Formula, Functional, Remark, ΔEc (second layer relative to the first layer) [eV]
Ge/GeSn (Sn content 3.125%) heterostructure on a (001) MgS substrate, ML-HSE06+SOC, this method failed a lab check, -0.07
In0.375Al0.375Ga0.25As0.8125P0.1875/In0.1875Al0.8125As0.5625Sb0.4375 heterostructure on a (001) InP substrate, ML-HSE06+SOC, this method failed a lab check, 0.49
InAlP (In content 62.5%)/AlGaP (Al content 68.75%) heterostructure on a (001) GaP substrate, ML-HSE06+SOC, this method failed a lab check, 0.00
In0.4375Ga0.5625As0.3125P0.6875/Al0.25Ga0.75As0.25P0.75 heterostructure on a (110) In0.125Ga0.875P substrate, ML-HSE06+SOC, this method failed a lab check, 0.25
MgSTe (Te content 25%)/In0.9375Ga0.0625As0.1875P0.8125 heterostructure on a (001) InP substrate, ML-HSE06+SOC, this method failed a lab check, -1.00
InGaAs (In content 87.5%)/AlSb heterostructure on a (001) In0.25Ga0.75As substrate, ML-HSE06+SOC, this method failed a lab check, 0.79
InGaP (In content 25%)/In0.125Al0.4375Ga0.4375P heterostructure on a (001) Al0.25Ga0.75As substrate, ML-HSE06+SOC, this method failed a lab check, -0.24
In0.1875Al0.75Ga0.0625As/In0.0625Al0.875Ga0.0625As heterostructure on a (001) In0.375Al0.625As substrate, ML-HSE06+SOC, this method failed a lab check, -0.11
InGaSb (In content 37.5%)/Hg0.25Cd0.75S0.375Se0.4375Te0.1875 heterostructure on a (001) InAs0.8125Sb0.1875 substrate, ML-HSE06+SOC, this method failed a lab check, -0.55
In0.4375Al0.5625As0.25P0.75/AlP heterostructure on a (001) GaAs substrate, ML-HSE06+SOC, this method failed a lab check, -0.46
GaAsP (P content 62.5%)/AlGaP (Al content 87.5%) heterostructure on a (001) GaP substrate, ML-HSE06+SOC, this method failed a lab check, -0.53
In0.125Al0.6875Ga0.1875As/InGaP (In content 37.5%) heterostructure on a (001) GaAs substrate, ML-HSE06+SOC, this method failed a lab check, -0.03